Q: What does ML-r²SCAN shifted to the HSE06 gap give for orthorhombic BaSm2Ti3O10 [Cmcm]?
A: The index of refraction at 589 nm is 2.19.

Q: What does ML-r²SCAN shifted to the HSE06 gap+SOC give for monoclinic Cs2Bi2(SeO3)3F2 [Cm]?
A: The index of refraction at 589 nm is 1.99.

Q: What does ML-r²SCAN+U shifted to the HSE06 gap give for LaY3Cr4Se16 [P21]?
A: The index of refraction at 589 nm is 3.61.

Q: What does ML-r²SCAN+rVV10 shifted to the HSE06 gap give for rhombohedral InGa8BSe14 [R32]?
A: The index of refraction at 589 nm is 2.79.

Q: What does ML-r²SCAN shifted to the HSE06 gap+SOC give for RbLaPo2 [R-3m]?
A: The index of refraction at 589 nm is 3.31.

Task: estimate the ML-r²SCAN+U result for monoclinic SnGaO4 [P2/c].
Answer: index of refraction at 589 nm 2.30

Task: estimate the ML-r²SCAN+rVV10 shifted to the HSE06 gap result for orthorhombic Y4BeZnTe8 [Cccm].
Answer: index of refraction at 589 nm 3.48

Task: estimate the ML-r²SCAN+rVV10 shifted to the HSE06 gap result for monoclinic C17H11N3O3 [P21].
Answer: index of refraction at 589 nm 2.03

Task: estimate the ML-r²SCAN+U+rVV10 shifted to the HSE06 gap result for rhombohedral La2Mn3RhWO14 [R-3m].
Answer: index of refraction at 589 nm 2.66

Q: What does ML-r²SCAN+rVV10 shifted to the HSE06 gap give for rhombohedral Zn3In2Se6 [R3]?
A: The index of refraction at 589 nm is 2.83.

Task: estimate the ML-r²SCAN shifted to the HSE06 gap result for monoclinic K7Na3Ti3CuO3F20 [P21/c].
Answer: index of refraction at 589 nm 1.52

Q: What does ML-r²SCAN+rVV10 shifted to the HSE06 gap give for monoclinic Cs3AlP2 [P21/c]?
A: The index of refraction at 589 nm is 2.73.

Task: estimate the ML-r²SCAN+rVV10 shifted to the HSE06 gap result for triclinic C19H15VO3Co [P-1].
Answer: index of refraction at 589 nm 1.95

Q: What does ML-r²SCAN+rVV10 shifted to the HSE06 gap give for monoclinic CsKAgP [P21/m]?
A: The index of refraction at 589 nm is 3.16.

Q: What does ML-r²SCAN+rVV10 shifted to the HSE06 gap give for monoclinic Ca3Mg3AsP2N [P21/c]?
A: The index of refraction at 589 nm is 3.00.

Q: What does ML-r²SCAN+U+rVV10 shifted to the HSE06 gap give for WGa2N2Br6 [C2/m]?
A: The index of refraction at 589 nm is 2.32.

Q: What does ML-r²SCAN shifted to the HSE06 gap give for tetragonal YScH2O2 [I-42d]?
A: The index of refraction at 589 nm is 2.20.

Q: What does ML-r²SCAN+U shifted to the HSE06 gap give for Sr6MgW4O18 [P1]?
A: The index of refraction at 589 nm is 2.22.

Task: estimate the ML-r²SCAN+U shifted to the HSE06 gap result for monoclinic HfGeO4 [P2/c].
Answer: index of refraction at 589 nm 2.02

Q: What does ML-r²SCAN+rVV10 shifted to the HSE06 gap give for Mg2Si5C5O4 [Pm-3m]?
A: The index of refraction at 589 nm is 2.23.

Q: What does ML-r²SCAN shifted to the HSE06 gap give for orthorhombic Sr2CeZnSe5 [Cmc21]?
A: The index of refraction at 589 nm is 3.00.

Q: What does ML-r²SCAN shifted to the HSE06 gap+SOC give for monoclinic BiInSe3 [P21/m]?
A: The index of refraction at 589 nm is 4.20.

Task: estimate the ML-r²SCAN+rVV10 shifted to the HSE06 gap result for tetragonal Rb2RuCl5F [I4mm].
Answer: index of refraction at 589 nm 1.89

Task: estimate the ML-r²SCAN+rVV10 shifted to the HSE06 gap result for tetragonal Rb3YAc2Te6 [P-42m].
Answer: index of refraction at 589 nm 2.58